CsRb3Li2Y2Cl12 (space group P-1) was studied in ML-r²SCAN+rVV10 and r²SCAN, where its position of the strongest infrared absorption band equals 319 cm-1.
Within ML-r²SCAN+rVV10 and r²SCAN, TlCoP2S6 (space group P21) is found to have a position of the strongest infrared absorption band of 623 cm-1.
NdYSc2O6 (space group Pmm2) was studied in ML-r2SCAN, where its position of the strongest infrared absorption band equals 319 cm-1.
Ta4Pt5Sn5 (space group I-4) was studied in ML-r2SCAN, where its position of the strongest infrared absorption band equals 184 cm-1.
Within ML-r2SCAN, K2ZnSn2O6 (space group C222_1) is found to have a position of the strongest infrared absorption band of 423 cm-1.
Y4HfAsO10 (space group C222_1) was studied in ML-r²SCAN and HSE06, where its position of the strongest infrared absorption band equals 334 cm-1.
TeTa2O8 (space group P-3m1) was studied in ML-r²SCAN+rVV10 and r²SCAN, where its position of the strongest infrared absorption band equals 594 cm-1.
Within ML-r²SCAN+U and HSE06, CuNiO2 (space group C2/m) is found to have a position of the strongest infrared absorption band of 456 cm-1.
Within ML-r²SCAN+U and HSE06, Rb2UCl6 (space group P-3m1) is found to have a position of the strongest infrared absorption band of 278 cm-1.
Within ML-r²SCAN+rVV10 and r²SCAN, YGaSe3 (space group Ama2) is found to have a position of the strongest infrared absorption band of 188 cm-1.
Within ML-r2SCAN, RbMg3Ga6Ge3N15 (space group P1) is found to have a position of the strongest infrared absorption band of 594 cm-1.
Cs3GaAs2 (space group R3) was studied in ML-r²SCAN+rVV10 and r²SCAN, where its position of the strongest infrared absorption band equals 226 cm-1.
Within ML-r²SCAN+U and HSE06, MgTiGa2O6 (space group R3) is found to have a position of the strongest infrared absorption band of 446 cm-1.
NiV2O6 (space group P1) was studied in ML-r²SCAN+U and HSE06, where its position of the strongest infrared absorption band equals 654 cm-1.
Within ML-r2SCAN, Nd3IrO7 (space group Pm) is found to have a position of the strongest infrared absorption band of 346 cm-1.
Be2GeCN4 (space group I-4) was studied in ML-r2SCAN, where its position of the strongest infrared absorption band equals 1546 cm-1.
Within ML-r²SCAN+rVV10 and r²SCAN, Rb2La3Au2Br17 (space group C2/m) is found to have a position of the strongest infrared absorption band of 195 cm-1.
Na2SnS3 (space group Cc) was studied in ML-r2SCAN, where its position of the strongest infrared absorption band equals 297 cm-1.
Within ML-r²SCAN+U and HSE06, Co2SiGe3O4F8 (space group P-1) is found to have a position of the strongest infrared absorption band of 773 cm-1.
Within ML-r2SCAN, Ca6YFe(BO3)6 (space group R-3) is found to have a position of the strongest infrared absorption band of 1257 cm-1.
Within ML-r2SCAN, SrZn3ScGaO7 (space group P6_3mc) is found to have a position of the strongest infrared absorption band of 412 cm-1.
BaNa3SrTiSe2F7 (space group P2_1) was studied in ML-r2SCAN, where its position of the strongest infrared absorption band equals 435 cm-1.
Within ML-r²SCAN+rVV10 and r²SCAN, Ba3ScSe4Br (space group I4/mcm) is found to have a position of the strongest infrared absorption band of 289 cm-1.
Within ML-r2SCAN, Y2SiO5 (space group C2/c) is found to have a position of the strongest infrared absorption band of 889 cm-1.
CsLaFe(CN)6 (space group P-31c) was studied in ML-r2SCAN, where its position of the strongest infrared absorption band equals 2324 cm-1.
RbHSO4 (space group P6_3) was studied in ML-r2SCAN, where its position of the strongest infrared absorption band equals 2899 cm-1.
Within ML-r2SCAN, Y2Zr2O5Se2 (space group I4/mmm) is found to have a position of the strongest infrared absorption band of 473 cm-1.
CaVO(SbO4) (space group P2_1/c) was studied in ML-r²SCAN+U and HSE06, where its position of the strongest infrared absorption band equals 658 cm-1.
Within ML-r²SCAN+rVV10 and r²SCAN, GaAlSb2 (space group I-42d) is found to have a position of the strongest infrared absorption band of 317 cm-1.
Cs2Hg3Ti2S8 (space group P-1) was studied in ML-r²SCAN+rVV10 and r²SCAN, where its position of the strongest infrared absorption band equals 372 cm-1.
Within ML-PBEsol+U, TaVO3 (space group Pnma) is found to have a position of the strongest infrared absorption band of 464 cm-1.
Li3PSe4 (space group Pmn2_1) was studied in ML-r²SCAN+rVV10 and r²SCAN, where its position of the strongest infrared absorption band equals 396 cm-1.